Properties predicted by machine learning

[ML-r2SCAN and r2SCAN+rVV10] Tl4BiAsCl10 (P-1): εs = 21
[ML-hybrid DFT (HSE06)] VWO5 (P4/n): electronic contribution to the dielectric constant = 4.0
[ML-hybrid DFT (HSE06)] double perovskite Ca2CoTaO6: predicted E_gap = 3.8 eV
[ML-DFT (r2SCAN)] In (I4/mmm), dilute Ta solute: ΔH_sol (elemental solute reference) = 1.9 eV
[ML-DFT (r2SCAN)] YZrIn3O8 (R3m), yttrium–zirconium anti-site defect pair, charge: 0: close anti-site pair energy = 0.4 eV
[ML-r2SCAN+rVV10 with HSE06 band edges] tetragonal ScPO4 (110)/cubic NaBr (100) interface: valence band offset Ev(ScPO4) − Ev(NaBr) = -2.0 eV
[ML-r2SCAN+rVV10] non-crystalline (SiO2)0.87(GeO2)0.093(La2O3)0.036 (remark: a learned potential made the glass): mass density ρm = 2.7 g/cm3
[ML-hybrid DFT (HSE06)] Sr6HfMgAlN7 (P-1): electronic contribution to the dielectric constant = 5.1